Machine-learned estimates follow: all values approximate what the named method would give, and none is a calculation or measurement. Some random noise has been added.

For the defect binding energy (pair and separate parts all uncharged, positive means bound) for the Sc-on-Mo substitution in the first coordination shell of the Hf-on-Mo substitution in monolayer MoS2, the estimated HSE06 value is about 0.8 eV.
The estimated r2SCAN+rVV10 prediction for the relaxed work of separation (impurity left on the energetically preferred surface) of Cu(001) on valentinite-type Sb2O3(100) with 6.0e14 atoms/cm² of C trapped beneath the film (remark: this method failed a lab check: a work of adhesion's change between two substrates) is 0.4 J/m².
Density functional theory with estimated r2SCAN+rVV10 puts the impurity-modified work of separation for the Pb(001)/C40-type TaSi2(11-21) junction incorporating 0.60 ML of H (remark: this method has passed no lab check, and failed one on pairs that react) at 1.0 J/m2.
Estimated HSE06 defect-pair binding energy for the N_i defect and Mg at a site normally held by Si on neighbouring sites in silicon (remark: all defects neutral): 1.9 eV.
With estimated HSE06, the pair binding energy (neutral charge states, negative if unbound) for the Cr_Ge substitutional defect and the Fe interstitial on neighbouring sites in SiGe is 1.79 eV.
We report the estimated r2SCAN bulk-to-interface transfer energy (dopant energy at the best interface site minus that in the semiconductor) for an interstitial N atom at the interface of SiGe(001) with an overlayer of Ni2Si (Co2Si type) (remark: an idealized interface) as -1.92 eV.
We report the estimated HSE06 pair binding energy (neutral charge states, negative if unbound) for a defect pair in Ge with a substitutional B atom next to the Ta-on-Ge substitution as 1.3 eV.
At the estimated r2SCAN level, the best-site segregation energy for a substitutional Be atom at the interface between Cd and Si(001) (remark: an idealized interface) is -1.69 eV.
Note on an extra Ni atom between lattice sites with the P-on-O substitution as its nearest neighbour in ZrSiO4: binding energy (cost of moving the two defects far apart, all species neutral) with estimated HSE06 is about 4.41 eV.
